formula & symmetry & system & method & result \\
\hline
Rb6VCu2GeSe4 & Pm, no. 6 & - & ML-r²SCAN+rVV10 & maximum magnetic moment on an individual atom 1.91 μB \\
tetragonal dichromium boride & - & neutral boron vacancy, B-rich & ML-r2SCAN & unrelaxed defect formation energy 2.81 eV \\
AgCuSn2S4 & Fmm2, no. 42 & - & ML-r2SCAN & solar absorptance α_s (opaque) 66.1 % \\
Gd3BiSb12O36 & Cm, no. 8 & - & ML-r2SCAN & maximum magnetic moment on an individual atom 7.0 μB \\